Neural-network predictions for real and hypothetical materials (not calculations)

Ba2SrGa2Si2 [Immm, #71]
functional: ML-r2SCAN
elastic constant C13: 21 GPa

Y3In3FeS8 [R-3m, #166]
functional: ML-r2SCAN+rVV10
elastic constant C13: 31 GPa

Sb3S4 [C2/m, #12]
functional: ML-r2SCAN+rVV10
elastic constant C13: 20 GPa

InNb2S4 [P6_3mc, #186]
functional: ML-r2SCAN
elastic constant C13: 12 GPa

Sr6FeIn(BO3)6 [P-1, #2]
functional: ML-r2SCAN+U
elastic constant C13: 63 GPa

ordered ScSb0.8As0.2 [I4/mmm, #139]
functional: ML-r2SCAN+rVV10
elastic constant C13: 35 GPa

Zr2FeCu4AsPd10 [P3m1, #156]
functional: ML-r2SCAN
elastic constant C13: 122 GPa

Co2Cu3 [I4/mmm, #139]
functional: ML-r2SCAN
elastic constant C13: 154 GPa

In2Cu3Ge [P63/mmc]
functional: ML-r2SCAN
elastic constant C13: 67 GPa

Ti6Tl2As [P-62m, #189]
functional: ML-r2SCAN
elastic constant C13: 86 GPa

Ba2Ni2AlF11 [P3_2, #145]
functional: ML-r2SCAN
elastic constant C13: 48 GPa

Ca5GaGe2 [I4/mcm, #140]
functional: ML-r2SCAN
elastic constant C13: 24 GPa

BiLa3O6 [C2/m, #12]
functional: ML-r2SCAN
elastic constant C13: 88 GPa

PuOsB2 [Pnma, #62]
functional: ML-r2SCAN
elastic constant C13: 139 GPa

TiSn7Sb2 [I4/mmm, #139]
functional: ML-r2SCAN
elastic constant C13: 37 GPa

Mg2AgRh4Zn [P4/mmm]
functional: ML-r2SCAN
elastic constant C13: 131 GPa